Machine-learning estimates for real and hypothetical materials (not calculations):

| formula | symmetry | system | functional | valence band maximum below the vacuum level [eV] |
|---|---|---|---|---|
| monoclinic GeNb2O5S (110) | Cc, no. 9 | from the bulk band edges | ML-DFT-r2SCAN | 6.03 |